Surrogate-model predictions for known or invented materials (not simulated directly).

At the ML-DFT-r2SCAN level, orthorhombic La<sub>3</sub>In<sub>3</sub>Ga<sub>2</sub> in Cmcm shows a Young modulus of 80 GPa.
At the ML-DFT-r2SCAN level, monoclinic Sr<sub>5</sub>Ge<sub>8</sub>O<sub>21</sub> in Cc shows a Young modulus of 115 GPa.